{"formula": "BaSbO₄", "sg": "Cm", "xc": "ML-r2SCAN", "remark": "without LO-TO splitting", "highest optical phonon frequency at Γ [cm^-1]": 822}
{"formula": "Pd₈FeIn₉Sc₂", "sg": "Pm", "xc": "ML-r2SCAN", "resistivity ρ at 300 K [μΩ-cm]": 32.0}
{"formula": "ZnPd₃Ag₄", "sg": "Immm", "xc": "ML-r2SCAN", "plasma frequency ωp [eV]": 6.12}
{"formula": "Pr₅Si₂O₁₇Se₃F", "sg": "P-1", "case": "magnesium dopant on a praseodymium site, under the most favorable growth conditions for the defect", "xc": "ML-r2SCAN with HSE06 band edges", "remark": "further charges may be stable", "energy of defect formation with the Fermi level at the gap centre [eV]": 0.85}
{"formula": "SnPtO₄", "sg": "I4₁md", "xc": "ML-r2SCAN", "formation energy per atom [eV/atom]": -1.21}
{"formula": "Pb₄Hf₂Cu₃", "sg": "P4₁2₁2", "case": "(100) face", "xc": "ML-r2SCAN", "E_vac − EF [eV]": 4.21}
{"formula": "BaAuIn3", "sg": "I4mm", "xc": "ML-r2SCAN", "resistivity ρ at 300 K [μΩ-cm]": 16.7}
{"formula": "Ni₂CoFeB₂", "sg": "P-42m", "xc": "ML-r2SCAN", "resistivity ρ at 300 K [μΩ-cm]": 16.7}
{"formula": "W on top of α-Ga₂O₃(11-20)", "xc": "ML-r2SCAN", "interface energy per unit area [J/m^2]": -0.22}
{"formula": "MgRhU", "sg": "P-62m", "case": "(10-10) face", "xc": "ML-r2SCAN", "E_vac − EF [eV]": 3.18}
{"formula": "Zr₂ScMgN₂", "sg": "P6₃/mmc", "case": "neutral nitrogen vacancy, at the N-rich extreme", "xc": "ML-r2SCAN", "defect formation enthalpy ΔHf [eV]": 4.41}
{"formula": "Fd-3m HfMo2(111) on Im-3m Ta(110)", "xc": "ML-r2SCAN+rVV10", "remark": "this method failed a lab check", "work of separation [J/m^2]": 5.81}
{"formula": "ZnMgBa₆", "sg": "I4/mmm", "xc": "ML-r2SCAN", "plasma frequency ωp [eV]": 2.10}
{"formula": "Ba₃La₉O₂", "sg": "P-3m1", "case": "(0001) face", "xc": "ML-r2SCAN", "surface energy σ [J/m^2]": 0.53}
{"formula": "film of NiAl(110) on NaCl(001)", "xc": "ML-r2SCAN+rVV10", "remark": "this method failed a lab check", "work of separation [J/m^2]": 0.25}
{"formula": "trigonal MgBe₂N₂(10-11)/orthorhombic NdRhO₃(100) heterojunction", "xc": "ML-r2SCAN+rVV10 with HSE06 band edges", "remark": "4f levels left out", "valence-band edge of the film above that of the substrate [eV]": 0.50}